Values estimated by a neural network for possibly hypothetical materials (not simulated directly):

[ML-r²SCAN] non-crystalline Si₀.₄₉Y₀.₄₂Al₀.₀₉O₀.₈₇₃N₀.₅₈₂ (remark: a learned potential made the glass): formation energy per atom = -2.53 eV/atom
[ML-r²SCAN] non-crystalline (Al₂O₃)₀.₇₅₄(SrO)₀.₂₄₆ (remark: a learned potential made the glass): formation energy per atom = -3.17 eV/atom
[ML-r2SCAN+D3] amorphous Ge28Sb7Si7Te42Se16 (remark: a learned potential made the glass): formation energy per atom = -0.02 eV/atom
[ML-r2SCAN+D3] non-crystalline Ge₁₆As₅₁Te₁₆S₁₇ (at.%) (remark: a learned potential made the glass): formation energy per atom = 0.04 eV/atom